Estimates for ideal, clean interfaces

Q: What does ML-r2SCAN+rVV10 give for a VP(10-10)/GaS(0001) stack (remark: this method failed a lab check: work of separation)?
A: The interface separation energy is 0.2 J/m².

Task: estimate the ML-r2SCAN+rVV10 result for a Ru(10-10)/Mo(110) stack.
Answer: interface separation energy 5.8 J/m²

Task: estimate the ML-r2SCAN+rVV10 result for a Pd$_{20}$Te$_7$(11-20)/Y$_4$C$_5$(010) stack.
Answer: interface separation energy 3 J/m²

Task: estimate the ML-r2SCAN+rVV10 result for a Ba$_2$ZnN$_2$(001)/Ca$_4$Sb$_2$O(001) stack.
Answer: interface separation energy 0.7 J/m²